Estimates for ideal, clean interfaces

crystal & theory & remark & work of separation [J/m²] \\
\hline
LiZnP(110) on an AlInAs2(112) [zincblende (110)] substrate & ML-estimated r²SCAN+rVV10 & - & 1.48 \\
BaS3(100) on a GeS(100) substrate & ML-estimated r²SCAN+rVV10 & - & 0.32 \\
CrB4(001) on a Fe4N(110) substrate & ML-estimated r²SCAN+rVV10 & - & 4.5 \\
YPd3(111) on an Ag3Sn(021) substrate & ML-estimated r²SCAN+rVV10 & - & 2.54 \\
Nb(110) on Al-ended Ta2AlC(0001) (211 MAX structure) & ML-estimated r²SCAN+rVV10 & this method has passed no lab check, and failed one on pairs that react & 4.1 \\
Cmcm SnSe(010) on Pnnm CaCl2(100) & ML-estimated r²SCAN+rVV10 & - & 0.19 \\
BeS(110) on an InTaO4(010) substrate & ML-estimated r²SCAN+rVV10 & - & 0.82 \\
Fm-3m Ir(100) on F-43m CuCl(110) & ML-estimated r²SCAN+rVV10 & this method failed a lab check: work of separation & 2.03 \\
FePt(001) on a SrO(100) substrate & ML-estimated r²SCAN+rVV10 & this method failed a lab check: work of separation & 0.75 \\
BaHfN2(001) on a CaNb2O4(100) substrate & ML-estimated r²SCAN+rVV10 & - & 1.07 \\
Mg(0001) on a Li3Sb(110) substrate & ML-estimated r²SCAN+rVV10 & this method failed a lab check: work of separation & 0.79 \\
cubic CdS(110) on a KDyS2(10-14) substrate & ML-estimated r²SCAN+rVV10 & - & 0.67 \\
MoC(10-11) on a NdCd(100) substrate & ML-estimated r²SCAN+rVV10 & - & 3.38 \\
Fm-3m Co2MnSn(100) on Pnma SrSnO3(010) & ML-estimated r²SCAN+rVV10 & this method failed a lab check: work of separation & 2.84 \\
AuSn(10-10) on a SrCuAs(0001) substrate & ML-estimated r²SCAN+rVV10 & this method failed a lab check: work of separation & 1.13 \\
Sc5Si3(0001) on a MgB2(0001) substrate & ML-estimated r²SCAN+rVV10 & - & 4.34 \\
Fm-3m Au(100) on P42/mnm Bi2MgO6(101) & ML-estimated r²SCAN+rVV10 & this method failed a lab check: work of separation & 1.51 \\
Ti2N(110) on a CaPtF6(01-12) substrate & ML-estimated r²SCAN+rVV10 & this method failed a lab check: work of separation & 5.78 \\
Im-3m Li(110) on Fm-3m LaSb(100) & ML-estimated r²SCAN+rVV10 & - & 1.03 \\
I4/mmm TiAl3(001) on P-421m BaSe3(001) & ML-estimated r²SCAN+rVV10 & this method failed a lab check: work of separation & 2.19 \\
Pd4Se(001) on a Cu2ZnGeS4(001) substrate & ML-estimated r²SCAN+rVV10 & this method failed a lab check: work of separation & 1.76 \\
Pm-3m LiTl(110) on P-6m2 WC(10-11) & ML-estimated r²SCAN+rVV10 & - & 2.26 \\
CoAl(110) on NbSi2(11−21) (C40 structure) & ML-estimated r²SCAN+rVV10 & this method has passed no lab check, and failed one on pairs that react & 3.63 \\
MgAl2Se4(0001) on an YOF(0001) substrate & ML-estimated r²SCAN+rVV10 & - & 0.35 \\